Within ML-DFT-r2SCAN, Zr2I3Br in Pmn21 is found to have a mean sound speed of 1.83 km/s.

Within ML-DFT-r2SCAN, LaMgPd2B2 in No. 164 is found to have a width of hyperbolic range of 0.000 eV.